Estimates for ideal, clean interfaces

Fddd Ag2SO4(001) on P-3m1 Ba3MgNb2O9(0001)
functional: ML-r2SCAN+rVV10
work of interfacial separation: 1.19 J m-2

P-62m Pd2Si(10-10) grown on C2/c SrSiO3(10-1)
functional: ML-r2SCAN+rVV10
remark: this method failed a lab check: work of separation
work of interfacial separation: 0.96 J m-2